{"compound": "Dy2NiReO6", "space_group": "P2_1/c, monoclinic", "method": "ML-r2SCAN+U shifted to the HSE06 gap", "double refraction for 589 nm light": 0.14}
{"compound": "Mg2ReF8", "space_group": "C2, monoclinic", "method": "ML-r2SCAN shifted to the HSE06 gap", "double refraction for 589 nm light": 0.025}
{"compound": "MnYTlCl6", "space_group": "P-31c, trigonal", "method": "ML-r2SCAN+rVV10 shifted to the HSE06 gap", "double refraction for 589 nm light": 0.014}
{"compound": "K2CaCeF8", "space_group": "P2/m, monoclinic", "method": "ML-r2SCAN+rVV10 shifted to the HSE06 gap", "double refraction for 589 nm light": 0.06}
{"compound": "Na3Sm2USe6", "space_group": "C2/m, monoclinic", "method": "ML-r2SCAN+rVV10 shifted to the HSE06 gap", "double refraction for 589 nm light": 0.5}
{"compound": "SrZn5As4", "space_group": "R3", "method": "ML-r2SCAN+rVV10 shifted to the HSE06 gap", "double refraction for 589 nm light": 0.3}
{"compound": "ZnBeBr4", "space_group": "P-42c, tetragonal", "method": "ML-r2SCAN+rVV10 shifted to the HSE06 gap", "double refraction for 589 nm light": 0.015}
{"compound": "KScGeSe4", "space_group": "P2_1, monoclinic", "method": "ML-r2SCAN+rVV10 shifted to the HSE06 gap", "double refraction for 589 nm light": 0.3}
{"compound": "Ca7CuPd2O12", "space_group": "C2", "method": "ML-r2SCAN shifted to the HSE06 gap", "double refraction for 589 nm light": 0.13}
{"compound": "FeHfMoO6", "space_group": "P4_2nm, tetragonal", "method": "ML-r2SCAN+U shifted to the HSE06 gap", "double refraction for 589 nm light": 0.16}
{"compound": "CaAs2Se4", "space_group": "P2_1/c, monoclinic", "method": "ML-r2SCAN+rVV10 shifted to the HSE06 gap", "double refraction for 589 nm light": 0.7}
{"compound": "Sm2Cu4O5", "space_group": "P2_1/m, monoclinic", "method": "an ML model of an independent-particle absorption spectrum (r2SCAN, shifted to HSE06's gap)", "double refraction for 589 nm light": 0.18}
{"compound": "BeGa2TeSe5S3", "space_group": "P1", "method": "ML-r2SCAN shifted to the HSE06 gap", "double refraction for 589 nm light": 0.8}
{"compound": "Ag2MoOCl5", "space_group": "I4mm, tetragonal", "method": "ML-r2SCAN+U+rVV10 shifted to the HSE06 gap", "double refraction for 589 nm light": 0.19}
{"compound": "Bi2BaF8", "space_group": "I222, orthorhombic", "method": "ML-r2SCAN shifted to the HSE06 gap", "double refraction for 589 nm light": 0.021}
{"compound": "Sr6Fe3ScO12", "space_group": "P1, triclinic", "method": "ML-r2SCAN+U shifted to the HSE06 gap", "double refraction for 589 nm light": 0.08}
{"compound": "Cs2Rb3LiMg2O5", "space_group": "C2/m, monoclinic", "method": "ML-r2SCAN shifted to the HSE06 gap", "double refraction for 589 nm light": 0.04}
{"compound": "KZnGa3P4", "space_group": "R3m, rhombohedral", "method": "ML-r2SCAN shifted to the HSE06 gap", "double refraction for 589 nm light": 0.4}
{"compound": "Rb4AsBr7", "space_group": "C2/m", "method": "ML-r2SCAN+U shifted to the HSE06 gap", "double refraction for 589 nm light": 0.06}
{"compound": "Ge18H16O6", "space_group": "P-1, triclinic", "method": "ML-r2SCAN+rVV10 shifted to the HSE06 gap", "double refraction for 589 nm light": 0.5}
{"compound": "K2Ge6O13", "space_group": "C2/m", "method": "ML-r2SCAN shifted to the HSE06 gap", "double refraction for 589 nm light": 0.03}
{"compound": "SbSc2CoO8", "space_group": "Cmmm, orthorhombic", "method": "ML-r2SCAN shifted to the HSE06 gap", "double refraction for 589 nm light": 0.8}
{"compound": "Ca2Mn5Co3O10", "space_group": "P-1", "method": "ML-r2SCAN shifted to the HSE06 gap", "double refraction for 589 nm light": 0.3}
{"compound": "C7H8N4S", "space_group": "P2_1, monoclinic", "method": "ML-r2SCAN+rVV10 shifted to the HSE06 gap", "double refraction for 589 nm light": 0.4}